# ML estimates for known or invented materials (not simulated directly)

ML-r²SCAN+rVV10 run on amorphous Hf49B40Cu11 oxide (remark: a learned potential made the glass) finished: E = 103 GPa
ML-r2SCAN run on RuSc in contact with a-Al₂O₃ (remark: a learned potential made the glass; this method failed a lab check) finished: effective work function (EWF) = 3.57 eV
ML-r2SCAN run on CaRhZn2Ga [P4/mmm] finished: estimated electronic band gap = 0.00 eV
ML-r²SCAN+U run on CrAgAsO₃F₃ [P2₁/m, monoclinic], absolute temperature 300 K finished: lattice thermal conductivity without isotope scattering = 1.69 W m⁻¹ K⁻¹
ML-r2SCAN run on Mg₂Co₂Br [R3̄m, rhombohedral] finished: estimated electronic band gap = 0.00 eV
ML-HSE06 + spin-orbit coupling run on InAs/CdSe heterojunction, coherently strained to (001)-oriented Hg₀.₃₇₅Cd₀.₆₂₅Te (remark: this method failed a lab check) finished: valence band offset (InAs relative to CdSe) = 0.69 eV
ML-r2SCAN run on Sc₃Ag₃TeS₈ [R3̄m, rhombohedral] finished: effective mass (holes) = 0.56 mₑ
ML-HSE06 + spin-orbit coupling run on In₀.₆₂₅Al₀.₃₇₅As₀.₅₆₂₅P₀.₄₃₇₅/CdS₀.₇₅Se₀.₂₅ heterojunction, coherently strained to (001)-oriented InP (remark: this method failed a lab check) finished: valence band offset (In₀.₆₂₅Al₀.₃₇₅As₀.₅₆₂₅P₀.₄₃₇₅ relative to CdS₀.₇₅Se₀.₂₅) = 0.84 eV
ML-r²SCAN+rVV10 run on non-crystalline Te-Si-Zr-O (cation ratio Te:Si:Zr = 51:30:19) (remark: a learned potential made the glass) finished: formation energy relative to the pure elements = -2.11 eV atom⁻¹
ML-r²SCAN+rVV10 run on PbTiO₃ (100) (Pm3̄m) deposited on Ca₂GeO₄ (010) (Pnma) (remark: this method failed a lab check) finished: work of separation W_sep = 1.54 J m⁻²
ML-PBEsol+U run on FeAs2O6 [C2/m] finished: electronic part of the relative permittivity (εel) = 4.26
ML-r²SCAN+rVV10 run on GeAsS [P1̄, triclinic] finished: direction-averaged phonon thermal conductivity of the isotopically pure crystal at room temperature from the Boltzmann transport equation with r2SCAN = 8.5 W m⁻¹ K⁻¹
ML-HSE06 + spin-orbit coupling run on GaAs₀.₆₂₅Sb₀.₃₇₅/In₀.₈₇₅Al₀.₁₂₅As heterojunction, coherently strained to (001)-oriented GaAs (remark: this method failed a lab check) finished: conduction band offset (In₀.₈₇₅Al₀.₁₂₅As relative to GaAs₀.₆₂₅Sb₀.₃₇₅) = -0.51 eV
ML-HSE06 + spin-orbit coupling run on GaAs/Al₀.₆₂₅Ga₀.₃₇₅As₀.₄₃₇₅Sb₀.₅₆₂₅ heterojunction, coherently strained to (001)-oriented InP (remark: this method failed a lab check) finished: conduction band offset (Al₀.₆₂₅Ga₀.₃₇₅As₀.₄₃₇₅Sb₀.₅₆₂₅ relative to GaAs) = 0.81 eV
ML-r2SCAN run on Cr₆Si₂₂RuRh₂W₃ [P6₃/mmc, hexagonal] finished: estimated electronic band gap = 0.00 eV
ML-r²SCAN+rVV10 run on Rb2NpUSnSe9 [P1] finished: effective mass (holes) = 3.8 mₑ
ML-r2SCAN run on (0001)-oriented Sr₆MgZr(BO₃)₆ surface [R3̄, rhombohedral] finished: valence band maximum below the vacuum level = 5.24 eV
ML-r²SCAN+U run on BiTi₂VO₆ [P1, triclinic] finished: elastic shear modulus = 54 GPa
ML-HSE06 + spin-orbit coupling run on InAs/Si₀.₄₃₇₅Ge₀.₅₆₂₅ heterojunction, coherently strained to (110)-oriented Ge (remark: this method failed a lab check) finished: conduction band offset (Si₀.₄₃₇₅Ge₀.₅₆₂₅ relative to InAs) = 0.45 eV
ML-r2SCAN run on non-crystalline lead barium bismuth oxide (Pb₀.₃₇Ba₀.₃₂Bi₀.₃₁O₁.₁₅₅) (remark: a learned potential made the glass) finished: ε(0) = 15.8
ML-r²SCAN, quasi-harmonic to first order run on Pd₆SiO₈ [P4̄2m, tetragonal] finished: r2SCAN-calculated average linear thermal expansivity at room temperature = 4.1 ppm/K
ML-r²SCAN+rVV10 run on Pd(001) on CoSi2(111) (fluorite structure) (remark: this method failed a lab check) finished: work of separation W_sep = 4.32 J m⁻²
ML-r²SCANh run on TbYMgPdO6 [P21/c] (remark: without LO-TO splitting) finished: highest phonon wavenumber at q = 0 (without LO–TO splitting) = 668 cm^-1
ML-r2SCAN run on (211)-oriented CaFe₄Ni₂ surface [P4₂/mnm, tetragonal] finished: work function φ = 3.72 eV